ML estimates for known or invented materials (not simulated directly).

Ca<sub>2</sub>Ga [No. 194], (10-12) slab | ML-r2SCAN+rVV10 | WF 2.89 eV
monolayer ZrS2 on Cr(110) | ML-r2SCAN+rVV10 with HSE06 band edges (remark: this method failed a lab check) | n-type barrier height 0.65 eV